# Estimates from a network trained on simulations for real and hypothetical materials

Crystal	Space group	System	Functional	Remark	Result
monoclinic FeAl$_{3}$ (iron trialuminide)	Cm, no. 8	(11-2) face	ML-RPBE	-	E$_{ads}$(H) from RPBE -0.53 eV
orthorhombic BaICl (barium chloroiodide)	Pnma, no. 62	-	ML-r2SCAN+rVV10	without LO-TO splitting	highest phonon wavenumber at q = 0 (without LO–TO splitting) 172 1/cm